NbV2Te6 (space group C2/m), (20-1) surface by ML-r²SCAN+rVV10 → work function Φ 5.0 eV
trigonal Pd$_3$Ag$_5$Ga (space group P-3m1) by ML-DFT-r2SCAN → G 35 GPa
Sc$_2$Sb on an O-terminated diamond (111) substrate by ML-DFT-r2SCAN → areal energy density of the interface -6.8 J/m2
monoclinic Ca$_6$Sc$_4$Sn$_6$Bi$_2$Sb$_3$ (space group Cm) by ML-r²SCAN+rVV10 → bulk modulus B$_0$ 51 GPa
HoCsS2 (space group Pnma), P on S's site, in the growth that favours it most by ML-r²SCAN with HSE06 band edges (remark: further charges may be stable) → defect formation energy E^f for a mid-gap Fermi level 1.2 eV
a-ZrO$_2$/ScCa interface by ML-DFT-r2SCAN (remark: a learned potential made the glass; this method failed a lab check) → WF_eff 3.5 eV
Al$_{16.6}$Ba$_{12.9}$Si$_{10.9}$O$_{59.6}$ glass by ML-r²SCAN+rVV10 (remark: a learned potential made the glass) → density ρ 3.8 g cm⁻³
Ta$_{11.2}$Hf$_{8.2}$Bi$_{8.2}$Zr$_{5.3}$O$_{67.2}$ glass by ML-r²SCAN+rVV10 (remark: a learned potential made the glass) → density ρ 8.1 g cm⁻³
monoclinic Cr$_6$Sn$_3$Se$_4$S$_8$ (space group C2/c) by ML-DFT-r2SCAN (remark: without LO-TO splitting) → top zone-centre optical mode 342 cm-1
triclinic C$_{16}$H$_{15}$FN$_2$O$_4$ (space group P-1) by ML-r²SCANh → ε$_{inf}$ 2.8
In$_x$Al$_{1-x}$P (x = 0.625)/AlAs$_{1-x}$Sb$_x$ (x = 0.9375) interface grown on GaAs(001) by ML-HSE06 with spin–orbit coupling (remark: this method failed a lab check) → valence band offset of In$_{0.625}$Al$_{0.375}$P with respect to AlAs$_{0.0625}$Sb$_{0.9375}$ -1.3 eV
orthorhombic Ge$_2$SnAs$_3$ (space group Pmna) by ML-r²SCAN and r²SCAN+rVV10 → ε$_s$ 14